Learned estimates of DFT results for real and hypothetical materials (not simulated directly):

[ML-r²SCAN+rVV10] amorphous Sb22In13Se65 (remark: a learned potential made the glass): formation energy = -0.3 eV/atom
[ML-r²SCAN+rVV10] a-Ta2O5–Y2O3–Al2O3 (85 mol% Ta2O5, 10 mol% Y2O3, 5 mol% Al2O3) (remark: a learned potential made the glass): formation energy = -3.1 eV/atom